Surrogate-model predictions

1. α-Al2O3, Cl_O-In_Al complex: ML-estimated HSE06 binding energy, neutral complex from neutral partners 1.22 eV
2. polar orthorhombic HfO2, In_Hf substitution next to an extra, interstitial chromium atom: ML-estimated HSE06 complex binding energy for total charge -3 0.05 eV